Estimated by a model fitted to DFT

## Cd(10-10) (P63/mmc)/CaZrO3(010) (Pnma) interface
estimated r²SCAN+rVV10 results
remark: this method failed a lab check: work of separation
work of interfacial separation: 0.83 J/m2

## Ir(111) (Fm-3m)/Ag2O(110) (Pn-3m) interface
estimated r²SCAN+rVV10 results
remark: this method failed a lab check: work of separation
work of interfacial separation: 2.4 J/m2

## Pm-3m ScAl3(110) on Pnma PdGe(111)
estimated r²SCAN+rVV10 results
work of interfacial separation: 2.79 J/m2

## KMgF3(110) (Pm-3m)/AgAuF4(101) (I4/mcm) interface
estimated r²SCAN+rVV10 results
work of interfacial separation: 0.61 J/m2

## Cmc21 BaZnF4(010) on P4mm BaTiO3(100)
estimated r²SCAN+rVV10 results
work of interfacial separation: 1.12 J/m2

## Mo2N(001) (I41/amd)/FeGa3(001) (P42/mnm) interface
estimated r²SCAN+rVV10 results
remark: this method failed a lab check: work of separation
work of interfacial separation: 3 J/m2

## PtSe2(0001) (P-3m1)/IrGe4(10-11) (P3121) interface
estimated r²SCAN+rVV10 results
work of interfacial separation: 0.57 J/m2

## Pt2Si3(10-10) (P63/mmc)/MnSb(10-10) (P63/mmc) interface
estimated r²SCAN+rVV10 results
work of interfacial separation: 1.55 J/m2